Surrogate-model predictions

| compound | functional | remark | work of separation [J/m²] |
|---|---|---|---|
| Imma BaAg2(011) on C2/m Y2Si2O7(110) | ML-r2SCAN+rVV10 | this method failed a lab check: work of separation | 1.08 |
| TiSe2(0001) (P-3m1) grown on MoSi2(101) (I4/mmm) | ML-r2SCAN+rVV10 | - | 0.91 |
| Rb2SnCl6(111) (Fm-3m) grown on Cs2TeCl6(111) (Fm-3m) | ML-r2SCAN+rVV10 | - | 0.3 |
| Re(0001) on BiOCl(001) (matlockite structure) | ML-r2SCAN+rVV10 | this method failed a lab check: a work of adhesion's change between two substrates | 0.46 |
| Pm-3m NbO(100) on Pa-3 PdAs2(100) | ML-r2SCAN+rVV10 | - | 3.18 |
| Cu3Au(111) on a MoN-terminated δ-MoN-type MoN(11−20) substrate | ML-r2SCAN+rVV10 | this method has passed no lab check, and failed one on pairs that react | 2.76 |
| I41md NbAs(101) on P-6m2 MoP(10-10) | ML-r2SCAN+rVV10 | - | 2.37 |
| Ta2C(01-11) (P-3m1) grown on NaHF2(11-20) (R-3m) | ML-r2SCAN+rVV10 | this method failed a lab check: work of separation | 0.8 |
| Fe(110) on a scheelite-type CaWO4(001) substrate | ML-r2SCAN+rVV10 | this method failed a lab check: a work of adhesion's change between two substrates | 1.39 |
| Im-3m Cr(111) on P-3m1 HfS2(0001) | ML-r2SCAN+rVV10 | this method failed a lab check: work of separation | 1.52 |
| NiB(111) (Cmcm) grown on YP(100) (Fm-3m) | ML-r2SCAN+rVV10 | - | 1.66 |
| P4/mmm CoPt(101) on Fm-3m Rb2O(110) | ML-r2SCAN+rVV10 | this method failed a lab check: work of separation | 0.87 |
| CoGe2(111) (Cmce) grown on RuAl2(111) (Fddd) | ML-r2SCAN+rVV10 | this method failed a lab check: work of separation | 2.56 |
| RhSi(100) (P2_13) grown on WSi2(001) (I4/mmm) | ML-r2SCAN+rVV10 | - | 3.42 |
| Y2C3(100) (I-43d) grown on ZnAl2O4(100) (Fd-3m) | ML-r2SCAN+rVV10 | this method failed a lab check: work of separation | 2.82 |
| Ce(111) on NbN(001) (rock salt structure) | ML-r2SCAN+rVV10 | this method has passed no lab check, and failed one on pairs that react | 2.56 |